Throughout this document, values are a machine-learned model's estimates of what the named functional would produce, not calculations or measurements. Some random noise has been added.

For the Pd_i defect at the plane of contact between Y2In and Si(111) (remark: an idealized interface), the dopant segregation energy (best interface site relative to the semiconductor interior, negative if the interface is preferred) expected from ML-estimated r2SCAN is -2.29 eV.
The table lists the ML-estimated r2SCAN energy of segregation (dopant at the optimal interface site minus dopant in the semiconductor) for Mo at an interstitial site in the interfacial region of VH2 (relaxed from COD 1538936)/Si(001) (remark: an idealized interface) as about -2.19 eV.
If ML-estimated r2SCAN is used for an interstitial H atom at an interface site in the ErSi/Ge(110) stack (remark: an idealized interface), the resulting interface segregation energy (lowest-energy interface site minus semiconductor bulk site) is -1.77 eV.
What does ML-estimated r2SCAN give for the bulk-to-interface transfer energy (dopant energy at the best interface site minus that in the semiconductor) of Te on a host lattice site at the buried interface of SrGe-covered Si(110) (remark: an idealized interface)? -3.3 eV.
According to ML-estimated r2SCAN, the interfacial segregation energy for Co at an interstitial site where GdSi meets SiGe(001) (remark: an idealized interface) equals -3.73 eV.
